Values estimated by a neural network for possibly hypothetical materials (not first-principles results):

We ran ML-r²SCAN on intermetallic TcPd₃ (space group #25) and found that its compression modulus is 220 GPa.

When copper gallium oxide (CuGa₃O₆) (space group #12) is calculated with ML-r²SCAN (remark: without LO-TO splitting), the top zone-centre optical mode is 740 cm-1.

We ran ML-r²SCAN on a neutral oxygen vacancy (V_O) in GaPbAsO₅ (space group #144) (O-rich) and found that its defect formation energy is 2.3 eV.

When an arsenic dopant on a silicon site (As_Si) in BaSiP₂O₈ (space group #12) is calculated with ML-r2SCAN with HSE06 band edges (remark: further charges may be stable), the E(0/-) - E_VBM is 3.7 eV.

When the junction between InP and Zn₀.₈₁₂₅Mg₀.₁₈₇₅Se₀.₈₁₂₅Te₀.₁₈₇₅, strained to InP (110) is calculated with ML-HSE06+SOC (remark: this method failed a lab check), the valence-band offset (InP minus Zn₀.₈₁₂₅Mg₀.₁₈₇₅Se₀.₈₁₂₅Te₀.₁₈₇₅) is 0.3 eV.

When ordered Mn₂Sn₀.₅Si₀.₅ (space group #227) is calculated with ML-r²SCAN, the formation energy from the elements is -0.1 eV per atom.

We ran ML-r2SCAN with HSE06 band edges on a promethium dopant on an yttrium site (Pm_Y) in yttrium scandium oxide (Y₃ScO₆) (space group #206) (in the growth that favours it most) (remark: further charges may be stable) and found that its E_form (E_F at midgap) is 0.2 eV.

When sodium nickel fluoride (NaNiF₅) (space group #14) is calculated with ML-HSE06, the estimated energy gap is 3.5 eV.